Machine-learning estimates, not calculations

- tetragonal Hf2Ge(112) deposited on trigonal Ti6O(10-10): ML-estimated r²SCAN+rVV10 ideal work of separation 4.28 J/m²
- Re(0001)/TiSi2(010) (C49 structure) stack: ML-estimated r²SCAN+rVV10 (remark: this method has passed no lab check, and failed one on pairs that react) ideal work of separation 5.03 J/m²